{"formula": "tungsten", "sg": "Pm-3n", "case": "single manganese impurity atom", "xc": "ML-r2SCAN", "dissolution energy from the elemental solute [eV]": 0.48}
{"formula": "amorphous S-Ge-Te (25 at.% Ge and 12 at.% Te, balance S)", "xc": "an ML model of a learned potential", "mass per unit volume [g/cm3]": 2.87}
{"formula": "La2SiO5", "sg": "Cmc21", "xc": "ML-HSE06", "optical permittivity ε_opt": 3.42}
{"formula": "RbO (011)/FeGa3 (101) interface", "xc": "ML-r²SCAN+rVV10", "remark": "this method failed a lab check", "interface separation energy [J/m^2]": 0.57}
{"formula": "VFeAs2(110) surface", "sg": "Pmc21", "xc": "ML-r2SCAN", "surface energy σ [J/m^2]": 1.10}
{"formula": "Sr4Al2V4Ga6Se", "sg": "R-3m", "xc": "ML-r2SCAN", "incompressibility [GPa]": 59}
{"formula": "Ti (0001)/1L Bi2Te3 contact", "xc": "ML-r²SCAN+rVV10", "work of separation without relaxation [J/m^2]": 3.75}
{"formula": "Ti7O13(001) surface", "sg": "P-1", "xc": "ML-r²SCAN+U", "surface energy σ [J/m^2]": 1.06}
{"formula": "Cs3PdBr5", "sg": "P4/mbm", "xc": "ML-r²SCAN+rVV10", "me* [m0]": 12.8}
{"formula": "KSrSb", "sg": "P21/c", "xc": "ML-r²SCAN+rVV10", "E_f [eV/atom]": -0.93}
{"formula": "K2MnCl2F2", "sg": "Cc", "xc": "ML-r²SCAN+U", "me* [m0]": 0.52}
{"formula": "ThPd2Si2", "sg": "I4/mmm", "xc": "ML-PBEsol with spin–orbit coupling", "ρ(300 K) [μΩ cm]": 18.0}
{"formula": "hafnium in aluminum at 600 K", "xc": "ML-r2SCAN", "Gibbs free energy of grain boundary segregation [eV]": -0.33}
{"formula": "InGeSe", "sg": "R-3m", "xc": "ML-r²SCAN+rVV10", "mh [m0]": 0.268}
{"formula": "CeSCl9", "sg": "C2/m", "xc": "ML-HSE06", "estimated bandgap [eV]": 2.31}
{"formula": "amorphous zinc boron germanium oxide (Zn0.74B0.15Ge0.11O1.185)", "xc": "ML-r2SCAN", "remark": "a learned potential made the glass", "DC dielectric constant": 10.9}
{"formula": "TiSiTe4", "sg": "Cmc21", "case": "(010) surface", "xc": "ML-r²SCAN+rVV10", "E_vac − E_VBM [eV]": 4.74}
{"formula": "K2NaMnO4", "sg": "Fddd", "xc": "ML-r²SCAN+U", "incompressibility [GPa]": 43.2}
{"formula": "In0.125Ga0.875Sb/InAs0.375P0.625 on In0.75Ga0.25As(001)", "xc": "ML-HSE06 with spin–orbit coupling", "remark": "this method failed a lab check", "valence band offset ΔEv (positive if lower in InAs0.375P0.625) [eV]": 1.01}
{"formula": "Pb (001) in contact with CaF2 (110) (fluorite type)", "xc": "ML-r²SCAN+rVV10 with HSE06 band edges", "n-type barrier height [eV]": 4.46}
{"formula": "CsRbTl2Cl8", "sg": "I-4", "xc": "ML-r²SCAN+rVV10", "mh [m0]": 9.2}
{"formula": "CoRuZnGa(101) surface", "sg": "I-4m2", "xc": "ML-RPBE", "H adsorption energy (RPBE) [eV]": -0.48}
{"formula": "Cd5TeS4", "sg": "I-4m2", "xc": "ML-r²SCAN+rVV10", "static k value": 9.5}
{"formula": "amorphous Ge11Ga2S87", "xc": "an ML model of a learned potential", "mass per unit volume [g/cm3]": 2.17}